Values estimated by a neural network for possibly hypothetical materials (not first-principles results):

Task: estimate the ML-r2SCAN result for the Y3Pt3Nb8(123) surface (space group Immm).
Answer: surface energy σ 1.93 J/m²

Task: estimate the ML-r2SCAN result for GaHfSbO6 (space group P4_2nm).
Answer: modulus of rigidity (G) 107 GPa

Q: What does ML-r2SCAN give for Ca2Cu5Ni5P6 (space group Cmcm)?
A: The modulus of rigidity (G) is 64 GPa.

Q: What does ML-r2SCAN give for La2CuIn7 (space group I4_1md)?
A: The bulk elastic modulus is 60 GPa.